Machine-learning estimates for materials that may not exist.

Within ML-r²SCAN, the (0 1 0) face of orthorhombic GeKO4Sm (#62) (remark: 4f levels left out) is found to have an ionization potential of 5.33 eV.

Within ML-r²SCAN, the (1 0 0) face of orthorhombic O8PbTi3 (#65) is found to have an ionization potential of 7.47 eV.

The (100) surface of BeBiO3 (P21/c) was studied in ML-r2SCAN+rVV10, where its ionization potential equals 5.71 eV.

Within ML-r²SCAN, the (1 0 0) face of cubic Be3MgO4 (#215) is found to have an ionization potential of 6.07 eV.

The (10-11) face of rhombohedral BiLi3S3 (#148) was studied in ML-r²SCAN, where its ionization potential equals 5.06 eV.

The (1 0 0) face of monoclinic Ge3O8Sr2 (#14) was studied in ML-r²SCAN, where its ionization potential equals 6.46 eV.

The (1 1 2) face of tetragonal Al4BiO10U (#141) was studied in ML-r2SCAN+rVV10, where its ionization potential equals 5.33 eV.

The (1 0 1) face of monoclinic O5Sb2Si (#4) was studied in ML-r²SCAN, where its ionization potential equals 6.19 eV.

Within ML-r²SCAN, the (0001) face of hexagonal GaS2Tl (#194) is found to have an ionization potential of 4.42 eV.

The (1 0 0) face of tetragonal SiC4H8Br4 (#114) was studied in ML-r2SCAN+rVV10, where its ionization potential equals 6.51 eV.

The (1 0 0) face of orthorhombic CaS8TiTl5V (#18) was studied in ML-r2SCAN+rVV10, where its ionization potential equals 5.80 eV.

The (01-12) face of rhombohedral As2CeO7 (#166) was studied in ML-r²SCAN, where its ionization potential equals 8.38 eV.

The (11-20) face of hexagonal AlP (#186) was studied in ML-r²SCAN, where its ionization potential equals 6.00 eV.

The (1 1 1) face of orthorhombic AlCa2NO2 (#36) was studied in ML-r²SCAN, where its ionization potential equals 3.45 eV.

The (0 1 0) face of monoclinic AgAlSeTe (#9) was studied in ML-r2SCAN+rVV10, where its ionization potential equals 5.75 eV.

Within ML-r²SCAN, the (0001) face of trigonal InLiN (#164) is found to have an ionization potential of 3.20 eV.

Within ML-r²SCAN, the (0001) face of rhombohedral ordered SrIn0.5Ga0.5Te2 (#166) is found to have an ionization potential of 4.83 eV.

The (100) surface of MgGe2Y2O8 (P-1) was studied in ML-r2SCAN+rVV10, where its ionization potential equals 7.16 eV.

The (101) surface of RbNa3Zn6In3CuTe13 (I-42m) was studied in ML-r2SCAN+rVV10, where its ionization potential equals 4.73 eV.

The (2 1 1) face of monoclinic Ca2HfI2N2 (#12) was studied in ML-r²SCAN, where its ionization potential equals 4.92 eV.

Within ML-r2SCAN+rVV10, the (1 0 0) face of orthorhombic Cd2MgSSe2 (#36) is found to have an ionization potential of 6.48 eV.

Within ML-r2SCAN+rVV10, the (10-11) face of trigonal CdO6V2 (#162) is found to have an ionization potential of 7.75 eV.

Within ML-r²SCAN, the (11-20) face of rhombohedral Ga2O6Zn3 (#160) is found to have an ionization potential of 6.16 eV.

Within ML-r²SCAN, the (1 0 0) face of orthorhombic AuO6Y3 (#65) is found to have an ionization potential of 4.93 eV.